Within ML-r2SCAN+rVV10, orthorhombic In₂NiSe in Cmcm is found to have a plasma frequency of 3.4 eV.
Within ML-r²SCAN, a-SiO₂/a-HfO₂ (oxide layer: 50% Ga + 50% Th) (remark: a learned potential made the glass; this method failed a lab check; the HfO2 is largely crystalline) is found to have a threshold shift of -0.14 V.
Within ML-r2SCAN+rVV10, Cs2WCl6 in Cccm is found to have a hole mass of 7 m_e.
Within ML-r2SCAN+rVV10, triclinic Ga₂CuAgBiSbS₆ in P-1 is found to have a formation energy of -0.5 eV per atom.
monoclinic U₃SeS₂O₁₈ in C2/c was studied in ML-r²SCAN, where its electronic permittivity by r2SCAN equals 3.3.
The Si–Y antisite pair in monoclinic Y₂SiO₅ in C2/c (charge: 0) was studied in ML-r²SCAN, where its energy to exchange two nearby atoms equals 4.8 eV.
orthorhombic Ta₃Sn₂Si₄ in Pbca was studied in ML-r²SCAN, where its shear modulus equals 95 GPa.
Within ML-HSE06, a F vacancy in orthorhombic Ba₂ZnF₆ in Cmce (remark: further charges may be stable) is found to have a transition level above valence band (0/-1) of 6.3 eV.